Estimates from a network trained on simulations (not simulated directly):

[ML-r2SCAN+rVV10 with HSE06 band edges] P63mc ZnO(10-10) on P63mc ZnO(0001)A: VBO (film relative to the substrate) = -0.01 eV
[ML-r2SCAN+rVV10 with HSE06 band edges] P-6m2 GaSe (0001) covered by Fm-3m NaF (100): VBO (NaF relative to GaSe) = -3.12 eV
[ML-r2SCAN+rVV10 with HSE06 band edges] R32 Ga7Te10 (01-12) covered by P63mc ZnO (10-10): VBO (ZnO relative to Ga7Te10) = -1.91 eV
[ML-r2SCAN+rVV10 with HSE06 band edges] 4H SiC (0001)A covered by Fm-3m HfO2 (110): VBO (HfO2 relative to SiC) = -2.61 eV